Estimated by a model fitted to DFT

Task: estimate the ML-estimated r2SCAN+rVV10 result for TiAl(001)/BiSe2(100) (remark: this method failed a lab check: work of separation).
Answer: work of separation 3.81 J/m²

Task: estimate the ML-estimated r2SCAN+rVV10 result for Ta5B6(010)/YMg(110).
Answer: work of separation 3.67 J/m²

Q: What does ML-estimated r2SCAN+rVV10 give for ZrW2(111)/Pt3Ge(101)?
A: The work of separation is 5.55 J/m².

Task: estimate the ML-estimated r2SCAN+rVV10 result for TlErS2(0001)/ZrSiO4(100).
Answer: work of separation 0.24 J/m²

Task: estimate the ML-estimated r2SCAN+rVV10 result for P63/mmc Ti2InN(0001) on P63/mmc NbSe2(0001).
Answer: work of separation 2.96 J/m²

Task: estimate the ML-estimated r2SCAN+rVV10 result for V(100)/CeO2(110) (remark: this method failed a lab check: work of separation).
Answer: work of separation 2.95 J/m²

Q: What does ML-estimated r2SCAN+rVV10 give for Pt3Te4(0001)/PdSe(100) (remark: this method failed a lab check: work of separation)?
A: The work of separation is 0.68 J/m².

Q: What does ML-estimated r2SCAN+rVV10 give for the TiN(001)/K-terminated cubic perovskite-structured KMgF3(001) interface (remark: this method failed a lab check: a work of adhesion's change between two substrates)?
A: The work of separation is 0.35 J/m².

Task: estimate the ML-estimated r2SCAN+rVV10 result for Nb3Au(110)/FeNi(100).
Answer: work of separation 4.94 J/m²

Q: What does ML-estimated r2SCAN+rVV10 give for Al5C3N(0001)/ScAlN2(100) [wurtzite (11-20)]?
A: The work of separation is 1.32 J/m².

Task: estimate the ML-estimated r2SCAN+rVV10 result for Fm-3m LaBi(100) on Pmc21 AlGaN2(100) [wurtzite (11-20)] (remark: this method failed a lab check: work of separation).
Answer: work of separation 0.99 J/m²

Q: What does ML-estimated r2SCAN+rVV10 give for YH2(111)/MgI2(0001) (remark: this method failed a lab check: work of separation)?
A: The work of separation is 0.21 J/m².